Formula & Space group & Theory & Remark & Result \\
\hline
two-layer LuHCl & - & ML-r2SCAN+rVV10 & this method failed a lab check & work of adhesion 0.236 J m⁻² \\
AlCHf₂ & P-3m1, #164 & ML-r2SCAN+rVV10 & - & plasma energy 4.30 eV \\